Every entry in this file is a machine-learned estimate of what the listed functional would return, not a calculated or measured result. Some random noise has been added.

For an interstitial silver atom adjacent to an arsenic-on-oxygen substitution in rutile GeO2, the binding energy (neutral pair from neutral constituents, positive if bound) expected from ML-predicted DFT-HSE06 is about 3.2 eV.
For phosphorus substituting for Se in the first coordination shell of the oxygen adatom in ML WSe₂ (remark: all defects neutral), we find the ML-predicted DFT-HSE06 pair binding energy to be 2.2 eV.
When a complex of a Zr interstitial defect and a La-on-Mo substitution in 2H-MoS2 is treated with ML-predicted DFT-HSE06, the E_b for neutral pair from neutral constituents (positive means attraction) is 2.0 eV.
ML-predicted DFT-HSE06 | one iron atom adsorbed on the sheet directly beside copper substituting for W in ML WS₂ | defect-pair binding energy (all species neutral, positive for attraction) | 4.3 eV
Here the binding energy (positive if they attract) (between neutral defects) for a vacancy of Mg next to Ca on Mg's site in MgO (Fm-3m) is given by ML-predicted DFT-HSE06 as 0.2 eV.
According to ML-predicted DFT-HSE06, the binding energy (positive if they attract) (between neutral defects) for the $\mathrm{Sr_{Al}}$-$\mathrm{Au_{Al}}$ associate in rhombohedral perovskite LaAlO$_3$ equals 1.2 eV.
Entry for ML WS₂ with chlorine at a site normally held by S sitting right next to hydrogen substituting for S (remark: all defects neutral): ML-predicted DFT-HSE06 pairwise binding energy = about 1.72 eV.
If ML-predicted DFT-HSE06 is used for interstitial S adjacent to interstitial W in monoclinic hafnium oxide (P2₁/c, monoclinic), the resulting association energy (positive if bound) for neutral pair from neutral constituents is 3.9 eV.
Q: What is the ML-predicted DFT-HSE06 pairing energy for neutral defects (positive means attraction) for a defect pair of Sr-site Mn and Ti-site Zn in antiferrodistortive SrTiO3? A: 3.2 eV.
Checked the ML-predicted DFT-HSE06 pairing energy for neutral pair from neutral constituents (positive means attraction) for an Al–Ti defect pair (Al_{Ti}–Ti_{i}) in tetragonal TiSrO3 and got 3.41 eV.
For a system consisting of F on As's site next to Zn on Al's site in zinc-blende AlAs (F-43m), the ML-predicted DFT-HSE06 pairing energy (isolated defects minus complex) for neutral pair from neutral constituents is about 2.83 eV.
